1. K₂CdSbH (102) surface (No. 11): ML-r2SCAN+rVV10 γ_surf 0.36 J/m²